crystal; space group; case; theory; remark; result
(0 0 1) C4H6HoFO6 surface; C2/m; from the bulk band edges; ML-r²SCAN+rVV10; 4f levels left out; IP 7.26 eV
C6H14F2N2O2Lu; Pc; -; ML-r²SCAN+rVV10; -; CBM effective mass 6.7 mₑ
Ba3Si2Ga6O16; P-1; 300 K; ML-DFT (r2SCAN); -; κ_L (isotopically pure) 1.53 W/(m·K)
amorphous Ge18Sb22Se21Te39; -; -; ML-r²SCAN+rVV10; a learned potential made the glass; Young's modulus 20.6 GPa
amorphous SiTiOxNy (Si:Ti = 54:46, O:N = 87:13); -; -; an ML model of a learned potential; -; density 3.05 g/cm^3
YLa3Si4O14; P1; -; ML-DFT (r2SCAN); -; hole mass 7.5 mₑ
sodium magnesium indium selenide (NaMg2InSe4); Pmn21; -; ML-DFT (r2SCAN); -; static k value 7.2
Cm B4C(010) on P63/mmc Na3Sb(0001); -; -; ML-r²SCAN+rVV10 with HSE06 band edges; -; VBO (B4C relative to Na3Sb) -0.79 eV
Fe (110)/TaB (101) (CrB structure) interface; -; -; ML-r²SCAN+rVV10; this method failed a lab check; separation work 4.51 J/m²
PbWO4Ta; Cmmm; -; ML-r²SCAN+rVV10; -; estimated band gap 0.00 eV
Ca2SrGeI2; C2/c; -; ML-r²SCAN+rVV10; -; CBM effective mass 0.41 mₑ
Ni6Cr2Po9Sb14; R-3m; -; ML-hybrid DFT (HSE06); -; estimated band gap 0.00 eV